{"formula": "InₓGa₁₋ₓP (x = 0.5)/AlₓGa₁₋ₓP (x = 0.375) heterostructure, strained to GaAs (001)", "xc": "ML-HSE06 + spin-orbit coupling", "remark": "this method failed a lab check", "electron barrier from the first layer into the second [eV]": -0.22}
{"formula": "Cd₂SeTe(110) with an YCu₅ overlayer", "xc": "ML-r2SCAN with HSE06 band edges", "remark": "this method failed a lab check", "electron barrier [eV]": -0.30}